# Machine-learning estimates

1. In$_{0.5625}$Al$_{0.25}$Ga$_{0.1875}$As/Al$_{0.9375}$Ga$_{0.0625}$As$_{0.5}$Sb$_{0.5}$, coherently strained to (001)-oriented AlAs$_{0.25}$Sb$_{0.75}$: ML-HSE06+SOC (remark: this method failed a lab check) CBM of Al$_{0.9375}$Ga$_{0.0625}$As$_{0.5}$Sb$_{0.5}$ relative to In$_{0.5625}$Al$_{0.25}$Ga$_{0.1875}$As 0.74 eV
2. Zn$_{0.5}$Mg$_{0.5}$S$_{0.625}$Se$_{0.375}$/AlAs, coherently strained to (001)-oriented AlAs: ML-HSE06+SOC (remark: this method failed a lab check) CBM of AlAs relative to Zn$_{0.5}$Mg$_{0.5}$S$_{0.625}$Se$_{0.375}$ 0.01 eV
3. Al$_{x}$Ga$_{1-x}$As (x = 0.125)/Al$_{0.1875}$Ga$_{0.8125}$As$_{0.75}$P$_{0.25}$, coherently strained to (001)-oriented GaAs: ML-HSE06+SOC (remark: this method failed a lab check) CBM of Al$_{0.1875}$Ga$_{0.8125}$As$_{0.75}$P$_{0.25}$ relative to Al$_{0.125}$Ga$_{0.875}$As 0.17 eV
4. In0.125Ga0.875As/AlAs0.875P0.125 on GaAs(110): ML-HSE06+SOC (remark: this method failed a lab check) CBM of AlAs$_{0.875}$P$_{0.125}$ relative to In$_{0.125}$Ga$_{0.875}$As 0.17 eV
5. Al$_{x}$Ga$_{1-x}$N (x = 0.25)/In$_{0.0625}$Al$_{0.6875}$Ga$_{0.25}$N, coherently strained to (0001)-oriented GaN: ML-HSE06+SOC (remark: this method failed a lab check) CBM of In$_{0.0625}$Al$_{0.6875}$Ga$_{0.25}$N relative to Al$_{0.25}$Ga$_{0.75}$N 0.32 eV
6. GaAs$_{1-x}$P$_{x}$ (x = 0.5)/In$_{x}$Al$_{1-x}$P (x = 0.5625), coherently strained to (001)-oriented GaP: ML-HSE06+SOC (remark: this method failed a lab check) CBM of In$_{0.5625}$Al$_{0.4375}$P relative to GaAs$_{0.5}$P$_{0.5}$ -0.42 eV
7. Zn$_{x}$Cd$_{1-x}$Te (x = 0.1875)/CdS$_{1-x}$Te$_{x}$ (x = 0.75), coherently strained to (001)-oriented CdTe: ML-HSE06+SOC (remark: this method failed a lab check) CBM of CdS$_{0.25}$Te$_{0.75}$ relative to Zn$_{0.1875}$Cd$_{0.8125}$Te -0.32 eV
8. In0.75Ga0.25As/InP on GaAs(001): ML-HSE06+SOC (remark: this method failed a lab check) CBM of InP relative to In$_{0.75}$Ga$_{0.25}$As 0.39 eV